Calculated results with some random noise added

Q: What does approximate HSE06 hybrid DFT give for the lanthanum–magnesium complex (La_{Zr}–Mg_{Hf}) in ordered Hf0.5Zr0.5O2 (#7) (chemically ordered alloy) (remark: the host may rearrange around La_Zr–Mg_Hf(+2); the host may rearrange around La_Zr–Mg_Hf(+1))?
A: The (2+/+) charge transition level above the VBM is 0.42 eV.